Estimates, from a fitted model

ML-estimated modulus of compression [GPa]:
AgIn0.95Ga0.05Se2: 44.8
Co17H10: 203
ZrSe: 118
Ti(WO4)2: 79
Ni2O6: 82
Y0.784Lu0.1568Tm0.0392Bi0.02VO4 (space group I4_1/amd, #141): 133
Cd0.06Hg0.94WO4: 85
HoO4 (space group P4/mbm): 92
HfLaNbSn: 85
Zr4Hf4Ge3C5: 186
Nb0.92Zn0.08: 176
KAg3(RhO3)2: 93
Nb2Co3H4O10: 119
Os0.95Al0.05: 400
TbRe2SiBr: 101
Ce2Ir2O7: 197
CeMn2Ir2C: 162
BN2: 80
LaVBiO0.98F0.02 (space group P4/nmm, #129): 74
Si4Ir5: 248
Pb0.7Sr0.3S: 51
Nb0.762B1.99P0.01: 266
Cu0.0095K0.0005Bi2Te3: 33.4
Hf0.94Y0.1Mn1.06Ga0.9: 125